BaSmCuO3 (space group Pnma), (101) surface, from the bulk band edges | ML-HSE06 hybrid DFT (remark: 4f levels left out) | ionization potential: 4.23 eV
Cr2InS4F(001) surface (space group C2/m), from the bulk band edges | ML-HSE06 hybrid DFT | ionization potential: 7.04 eV
strontium gallium phosphide (Sr3GaP3) (space group Cmce), (100) surface, from the bulk band edges | ML-r2SCAN meta-GGA | ionization potential: 3.51 eV
Zn3As2O8(111) surface (space group P-4n2), from the bulk band edges | ML-r2SCAN meta-GGA | ionization potential: 7.86 eV
strontium calcium nickel fluoride (SrCaNiF6) (space group P-31c), (2-1-12) surface, from the bulk band edges | ML-HSE06 hybrid DFT | ionization potential: 8.34 eV
RbSn2F5 (space group I4/mcm), (001) surface, from the bulk band edges | ML-r2SCAN+rVV10 | ionization potential: 5.35 eV
calcium hafnium selenide (CaHfSe3) (space group Pnma), (100) surface, from the bulk band edges | ML-r2SCAN meta-GGA | ionization potential: 5.77 eV
MgAl2GeP4(105) surface (space group I-4), from the bulk band edges | ML-r2SCAN+rVV10 | ionization potential: 5.69 eV
palladium tungsten nitride (PdW23N48) (space group C222), (031) surface, from the bulk band edges | ML-HSE06 hybrid DFT | ionization potential: 5.81 eV
Ag2SnSeS2(130) surface (space group Cmc21), from the bulk band edges | ML-HSE06 hybrid DFT | ionization potential: 6.11 eV
Na2Ca4Gd2SnTe9(10-11) surface (space group R-3m), from the bulk band edges | ML-HSE06 hybrid DFT | ionization potential: 4.60 eV
yttrium silver oxide (YAgO4) (space group I41/a), (112) surface, from the bulk band edges | ML-r2SCAN meta-GGA | ionization potential: 6.54 eV
calcium bismuth zirconium sulfide (CaBi2ZrS6) (space group P21/c), (102) surface, from the bulk band edges | ML-r2SCAN meta-GGA | ionization potential: 5.76 eV
RbMnF4·H2O(10-1) surface (space group C2/c), from the bulk band edges | ML-HSE06 hybrid DFT | ionization potential: 7.39 eV
C8H14N2O9Ba(110) surface (space group C2/c), from the bulk band edges | ML-r2SCAN+rVV10 | ionization potential: 6.36 eV
MgGaAlTe3Se(10-2) surface (space group P1), from the bulk band edges | ML-HSE06 hybrid DFT | ionization potential: 6.22 eV